These calculated values have been blurred a little, so none is exact

compound, symmetry, case, method, remark, result
ZnO, -, In_Zn-Cu_Zn, approximate HSE, -, pairing energy (energy cost of separating the pair) for (Cu_Zn–In_Zn)^+1 formed from Cu_Zn^0 + In_Zn^+1 -0.24 eV
zinc-blende BN, -, S_N-O_N, approximate HSE, -, pairing energy (energy cost of separating the pair) for (O_N–S_N)^+2 formed from O_N^+1 + S_N^+1 -1.04 eV
zinc-blende SiGe, -, "B_Si-B_Ge, ordered alloy structure", approximate HSE, at or just beyond a band edge in HSE06, (0/-2) transition level below the conduction band 0.73 eV
GaAs, -, Cu_Ga-As_Ga, approximate HSE, -, acceptor ionization energy (0/-1) 1.11 eV
monoclinic HfO2, P21/c, Ba on Hf's site next to a vacancy of O, approximate HSE, the host may rearrange around Ba_Hf(0), pairing energy (energy cost of separating the pair) for neutral defects 7.59 eV
cubic In2O3, -, O_i-Hf_In, approximate HSE, -, (+2/+1) double donor level above the valence band 0.88 eV
monoclinic InGaZnO4, #10, "V_In-Hf_In, ordered alloy structure", approximate HSE, the host may rearrange around Hf_In–v_In(+1); Hf_In–v_In can rearrange into a lower defect; the host may rearrange around v_In(0), pairing energy (energy cost of separating the pair) for (Hf_In–V_In)^+1 formed from Hf_In^+1 + V_In^0 0.64 eV
hexagonal BeO, #186, "Zn diffusing interstitially, wurtzite, q = 0", approximate r²SCAN, -, ΔE_m for migration in the (0 0 1) plane 0.99 eV
low quartz (SiO2), -, V_O-Ge_Si, approximate HSE, Ge_Si–v_O(+2) may not be converged, pairing energy (energy cost of separating the pair) for Fermi level at the valence band maximum 0.15 eV
3C-SiC, F-43m, O on C's site next to a vacancy of C, approximate HSE, -, (+3/+2) triple donor level below the conduction band 1.58 eV
monoclinic ZrO2, P21/c, Mg on Zr's site next to Ta on Zr's site, approximate HSE, -, pairing energy (energy cost of separating the pair) for Fermi level at the conduction band minimum -0.18 eV
anatase (TiO2), -, Mg_Ti center, approximate HSE, -, (0/-2) transition level below the conduction band 2.3 eV
HfZrO4, Pc, "Ga on Hf's site next to W on Hf's site, an ordered alloy", approximate HSE, a level of Ga_Hf–W_Hf may be missing, pairing energy (energy cost of separating the pair) for Fermi level in the middle of the gap 0.75 eV
AlN, -, V_Al-Be_Al, approximate HSE, Be_Al–v_Al(+1) can rearrange into a lower defect; the host may rearrange around Be_Al–v_Al(+1); Be_Al–v_Al can rearrange into a lower defect; v_Al can rearrange into a lower defect, pairing energy (energy cost of separating the pair) for (Be_Al–V_Al)^+1 formed from Be_Al^0 + V_Al^+1 1.17 eV
2H-MoS2, -, Re_Mo-F_S, approximate HSE, the donor level of Re_Mo is probably too deep, pairing energy (energy cost of separating the pair) for Fermi level in the middle of the gap 0.32 eV
MgO, -, H_i-Ti_Mg, approximate HSE, -, acceptor ionization energy (0/-1) 5.67 eV
α-Al2O3, R-3c, vacancy of O next to a vacancy of O, approximate HSE, -, pairing energy (energy cost of separating the pair) for (V_O–V_O)^+4 formed from V_O^+2 + V_O^+2 -1.02 eV
GaP, -, "diffusion of the As_P-V_P complex, q = +1", approximate r²SCAN, -, migration barrier in all three dimensions 2.21 eV
C, Fd-3m, "Co migration by the interstitial mechanism, diamond-cubic, charge +1, unpaired electrons: 2", approximate r²SCAN, -, migration barrier in all three dimensions 1 eV
cubic Sc2O3, #206, "In diffusing interstitially, bixbyite, q = +1", approximate r²SCAN, -, migration barrier in all three dimensions 1.41 eV
tetragonal SrTiO3, -, F_O-Al_Ti, approximate HSE, "sensitive to the host's soft mode; the perfect host can distort, which the reference lacks", pairing energy (energy cost of separating the pair) for Fermi level at the conduction band minimum 0.17 eV
trigonal GeO2, #152, "Sb diffusing interstitially, α-quartz, q = +3", approximate HSE, -, E_m along [0 0 1] 1.25 eV
GaN, -, "Al diffusing interstitially, q = +3", approximate HSE, -, ΔE_m for migration in the (0 0 1) plane 1.13 eV
beta-Si3N4, -, H_i-Ge_Si, approximate HSE, some electrons of Ge_Si–H_i(-3) may be the host's own, pairing energy (energy cost of separating the pair) for (Ge_Si–H_i)^-3 formed from Ge_Si^-2 + H_i^-1 -0.86 eV
cubic BAs, #216, V_As-Be_B, approximate HSE, Be_B–v_As can rearrange into a lower defect; v_As(0) can rearrange into a lower defect, pairing energy (energy cost of separating the pair) for neutral defects 2.02 eV
InP, -, Sn_In-N_P, approximate HSE, -, (+1/0) donor level above the valence band 1.18 eV
CdTe, -, H_i-Na_Cd, approximate HSE, -, pairing energy (energy cost of separating the pair) for Fermi level in the middle of the gap 0.6 eV
zinc-blende ZnS, #216, V_Zn-Cl_S, approximate HSE, the host may rearrange around Cl_S–v_Zn(+1), (+1/-1) transition level above the valence band 0.89 eV
rutile SnO2, #136, Sb_Sn-N_O, approximate HSE, -, pairing energy (energy cost of separating the pair) for Fermi level at the conduction band minimum 0.8 eV
Ge, -, Sb_Ge-S_Ge, approximate HSE, at or just beyond a band edge in HSE06, (+1/-1) transition level below the conduction band 0.74 eV
Si, -, Ni_i-S_Si, approximate HSE, S_Si–Ni_i(-1) has rearranged away from the named sites, acceptor ionization energy (0/-1) 0.76 eV
A-type La2O3, -, Si_La-Si_La, approximate HSE, the host may rearrange around Si_La–Si_La(-2), pairing energy (energy cost of separating the pair) for Fermi level at the conduction band minimum 0.68 eV